All results below come from a machine-learned surrogate that estimates what the named method would give; none is a calculation or measurement. Some random noise has been added.

Within the ML-DFT (r2SCAN) approximation, the work of separation for an interface holding sulfur at a dose of 6.8e14 cm^-2 between Au(001) and IrSi(011) (remark: not checked against measurements) takes the value about 0.39 J m⁻².
The ML-DFT (r2SCAN) value of the relaxed work of adhesion for Y(0001) in contact with ε-TaN-structured TaN(10-11) across an interface containing 5.0e14 fluorine atoms per square centimetre (remark: not checked against measurements) is 2.24 J m⁻².
ML-r2SCAN+rVV10 predicts the relaxed separation energy per unit area for AgMg(110) on ZnTiO3(0001) with 4.5e14 sulfur atoms per square centimetre trapped beneath the film (remark: this method failed a lab check: a work of adhesion's change between two substrates) to be about 1.3 J m⁻².
With ML-r2SCAN+rVV10, the work of separation after relaxation for Cu(111) in contact with Ta-terminated Ta2N(0001) across an interface containing 11.0 atoms/nm² of fluorine (remark: this method has passed no lab check, and failed one on pairs that react) is about 0.3 J m⁻².
With exchange and correlation described by ML-r2SCAN+rVV10, the work of adhesion (energy per area to part the interface into relaxed surfaces, leaving the impurity where the energy is lower) for the Ga(010)/Ta-terminated tungsten carbide-structured TaN(10-11) interface with a sheet density of 3.7e14 chlorine atoms per cm² (remark: this method has passed no lab check, and failed one on pairs that react) is about 1.51 J m⁻².
If ML-DFT (r2SCAN) is used for Cu(111) on B2O3(01-11) with sulfur at 10.2 atoms per nm² trapped beneath the film (remark: not checked against measurements), the resulting interfacial work of separation (both surfaces relaxed, impurity retained by the one that binds it more strongly) is 0.1 J m⁻².
Density functional theory with ML-DFT (r2SCAN) puts the relaxed separation energy per unit area for the Tl(0001)/ZrC(001) stack with 7.4e14 atoms/cm² of oxygen between the layers (remark: not checked against measurements) at 0.46 J m⁻².
The relaxed separation work for Pb(111)/MoSi2(001) with titanium at an areal density of 4.9 nm^-2 between film and substrate (remark: not checked against measurements), according to ML-DFT (r2SCAN), is 1.7 J m⁻².
